Estimates, from a fitted model

For each compound: ML-estimated elastic constant C44 [GPa]; ML-estimated α_L [ppm/K]
N3O, 4.44 35.0
tetragonal CaIF (P4/nmm), 13.2 25.5
K0.85Cs0.15I, 3.50 41.5
Mg3La2Si3O12, 59 8.9
Y0.7Zr0.3, 26.0 9.3
Cd6Nb2Ti3, 57 13.0
Cd2Ti, 35.9 16.5
Ti0.7Al1.3, 93 12.6
NiGeRh, 68 12.3
Ti0.51V0.49, 39.2 8.3
VNbDyNaO7, 35.4 7.5
LuB2Ir2C, 41.3 5.6
Fe2Nb2Mg3Si3O17, 61 6.1
Hg5Cu2, 12.9 26.6
SrH2O2, 12.0 14.1
NiB2S4, 31.0 11.0
MgGa8Fe4, 48.8 15.3
RbSb3Se3I4, 12.0 29.8
Zn3Mn2F10, 37.6 11.2
Cu3Yb, 33.0 17.1
KSrF3, 17.0 23.3
Fe0.35Ni0.65, 114 11.9
F2, 1.66 44.1
GaTe0.06S0.94, 11.0 9.9